Estimates, from a fitted model

For each compound: ML-estimated Young's modulus [GPa]; ML-estimated total thermal conductivity [W/(m K)]
LaAl$_{0.16}$Ni$_{4.84}$ 160 31.0
AgAl$_5$C$_{10}$ 160 12.3
Ta$_{0.58}$V$_{0.03}$Ti$_{0.3822}$Mo$_{0.0078}$C 519 23.0
NaCu6Ge6 110 27.6
Ni$_{0.58}$Cu$_{0.42}$ 180 111
Si$_{0.41}$C$_{0.59}$ 480 301
GeCr$_{1.57}$FeCo$_{0.43}$ 200 6.0
Nb$_{0.4}$Co$_{2.6}$ 230 32.2